crystal & theory & remark & electron barrier [eV] \\
\hline
ZrRuSi on a Si (110) substrate & ML-r²SCAN with HSE06 band edges & this method failed a lab check & 0.33 \\
Mg$_2$La on a Si (100) substrate, with Sb segregated at the interface & ML-r²SCAN with HSE06 band edges & this method failed a lab check & 0.20 \\
RhO$_2$ on an O-terminated diamond (111) substrate & ML-r²SCAN with HSE06 band edges & this method failed a lab check & 3.75 \\
ScSi on a c-BN (110) substrate & ML-r²SCAN with HSE06 band edges & this method failed a lab check & 2.94 \\
PdTe$_2$ on a ZnO (000$\bar{1}$) substrate & ML-r²SCAN with HSE06 band edges & this method failed a lab check & 1.53 \\
Lu on a 3C-SiC (110) substrate & ML-r²SCAN with HSE06 band edges & this method failed a lab check & 0.66 \\
PdCoO2 on CdTe(001) & ML-r²SCAN with HSE06 band edges & this method failed a lab check & 0.62 \\
V3Si on diamond(001) & ML-r²SCAN with HSE06 band edges & this method failed a lab check & 3.73 \\
RhSn$_2$ on an AlN (10$\bar{1}$0) substrate & ML-r²SCAN with HSE06 band edges & this method failed a lab check & 2.93 \\
CoSn$_2$ on a Si (100) substrate, with Ir segregated at the interface & ML-r²SCAN with HSE06 band edges & this method failed a lab check & 0.64 \\
Ta$_3$Sn on a GaN (000$\bar{1}$) substrate & ML-r²SCAN with HSE06 band edges & this method failed a lab check & 0.94 \\
TaPd2 on Si(001), with segregated Ge & ML-r²SCAN with HSE06 band edges & this method failed a lab check & 0.57 \\
ScPd2Ga on AlGaN2(0001) & ML-r²SCAN with HSE06 band edges & this method failed a lab check & 1.84 \\
Er5Si3 on Si(110), with segregated Sb & ML-r²SCAN with HSE06 band edges & this method failed a lab check; 4f levels left out & 0.32 \\
TaB on a GaAs (100) substrate & ML-r²SCAN with HSE06 band edges & this method failed a lab check & 0.67 \\
V$_3$B$_2$ on a β-Ga$_2$O$_3$ (001) substrate & ML-r²SCAN with HSE06 band edges & this method failed a lab check & 0.07 \\